Estimates, from a fitted model

Columns: ML-estimated compression modulus [GPa]; ML-estimated melting temperature [K]; ML-estimated highest Γ-point phonon frequency [cm⁻¹]
CsFe(SiO3)2 = 57 1447 1123
KYI = 19.2 1183 175
Li0.9Cu0.1V2S4 = 77 1339 433
Ta2Bi2Br6O5 = 37.0 944 734
CoPt4 (space group Im-3m, No. 229) = 255 1727 205
EuPd3B0.096C0.224 = 130 1494 323
DyNdSe3 = 71 1824 215
Cl6CoHg2 = 19.2 584 337